## RhAu2Ir2 [R-3m, #166]
ML-r2SCAN results
spin polarisation of current: 7 %

## Fe2YGe [F-43m, #216]
ML-r2SCAN results
spin polarisation of current: 34 %

## YMn2Se4 [Cmcm, #63]
ML-r2SCAN results
spin polarisation of current: 100 %

## CoNi2Sc8 [C2/m, #12]
ML-r2SCAN results
spin polarisation of current: 12 %

## Mn2CoGe [P4/mmm]
ML-r2SCAN results
spin polarisation of current: 63 %

## TbCr2O6 [P-31m]
ML-r2SCAN+U results
remark: 4f moments left out
spin polarisation of current: 100 %

## Ni2CoIr4Bi3 [P-4m2, #115]
ML-r2SCAN results
spin polarisation of current: 31 %

## Ca3LaCu4O12 [P-42m, #111]
ML-r2SCAN+U results
spin polarisation of current: 33 %

## Ta6MnAu2 [P-62m, #189]
ML-r2SCAN results
spin polarisation of current: 7 %

## V6TaZr5 [Cmmm, #65]
ML-r2SCAN results
spin polarisation of current: 2 %

## AlNiIr4Ga2 [P4/mmm, #123]
ML-r2SCAN results
spin polarisation of current: 56 %

## CaCr2B6 [P6/mmm, #191]
ML-r2SCAN results
spin polarisation of current: -5 %

## Na4In2Ni6Pt2SO [Fm-3m, #225]
ML-r2SCAN results
spin polarisation of current: 10 %

## CaRu2Ga3 [Cmcm, #63]
ML-r2SCAN results
spin polarisation of current: 11 %

## Th6Ni9AgP2O16 [I-4, #82]
ML-r2SCAN results
spin polarisation of current: -18 %

## MgV8Ni3 [Cmcm, #63]
ML-r2SCAN results
spin polarisation of current: -3 %

## Ni4CuAl [F-43m, #216]
ML-r2SCAN results
spin polarisation of current: 31 %

## V3Co2Ti3 [Immm, #71]
ML-r2SCAN results
spin polarisation of current: 1 %

## SbCu [R-3m]
ML-r2SCAN results
spin polarisation of current: 8 %

## ScIr3Sn9 [C2/m, #12]
ML-r2SCAN results
spin polarisation of current: 11 %

## Co5Pt2Ga [Amm2, #38]
ML-r2SCAN results
spin polarisation of current: 73 %

## half-Heusler GdAuPb
ML-r2SCAN results
spin polarisation of current: 24 %

## VPd2Au [Pmmm, #47]
ML-r2SCAN results
spin polarisation of current: -2 %

## Sc2AlZn3NiPt3 [P3m1, #156]
ML-r2SCAN results
spin polarisation of current: 4 %

## Cr6Zr2O [P21/c]
ML-r2SCAN results
spin polarisation of current: 6 %

## Ta15Nb4MoPd2 [P2_1/m, #11]
ML-r2SCAN results
spin polarisation of current: 3 %

## ZnNi5Pd12 [Cmmm]
ML-r2SCAN results
spin polarisation of current: 43 %

## PuZr2Sc2BiSbTe5 [C2, #5]
ML-r2SCAN+rVV10 results
spin polarisation of current: -15 %

## K6Y2V2GaRh4O22 [P-3m1, #164]
ML-r2SCAN results
spin polarisation of current: -100 %

## Mn2Zn7Fe14CuPt42 [C2/m, #12]
ML-r2SCAN results
spin polarisation of current: 45 %

## TaCr4Pd [F-43m, #216]
ML-r2SCAN results
spin polarisation of current: -2 %

## Ni5GaSn [P4/mmm]
ML-r2SCAN results
spin polarisation of current: 17 %